None of the values below was calculated or measured; each is a machine-learned estimate of what the named method would yield. Some random noise has been added.

System: C at an interstitial site sitting between the Mo3Ge (A15) film and the Si(001) surface (remark: an idealized interface); functional: ML-estimated r²SCAN; interface segregation energy (referenced to the dopant inside the semiconductor, negative if the best interface site attracts it): -2.80 eV.
This section concerns Ga on a host lattice site at the boundary between Si(110) and a film of Nb3Sn (remark: an idealized interface), whose interfacial segregation energy in ML-estimated r²SCAN is -1.02 eV.
The ML-estimated r²SCAN prediction for the minimum segregation energy (interface minus semiconductor interior, at the most favourable site) of the Ge-on-Si substitution at an interface site in the TaRu/Si(111) stack (remark: an idealized interface) is 0.12 eV.
Our ML-estimated r²SCAN estimate of the interface segregation energy for Al at an interstitial site at the SiGe(001) face beneath a layer of Cr3Ge (A15) (remark: an idealized interface) is -3.0 eV.
Method: ML-estimated r²SCAN; property: bulk-to-interface transfer energy (dopant energy at the best interface site minus that in the semiconductor); structure: the Cr_i defect in the interfacial region of HfRh3/Si(110) (remark: an idealized interface); value: -3.1 eV.
For a system consisting of a single Zn atom replacing Si at the boundary between Si(001) and a film of amorphous Al0.6Ti0.4O1.7 (remark: an idealized interface; a learned potential made the glass), the ML-estimated r²SCAN solute segregation energy (energy with the dopant at its preferred interface site less that with it in the semiconductor) is about -0.03 eV.
Entry for the Ag_i defect at the boundary between Si(111) and a film of CoSi2 (remark: an idealized interface): ML-estimated r²SCAN interface segregation energy (lowest-energy interface site minus semiconductor bulk site) = -0.71 eV.
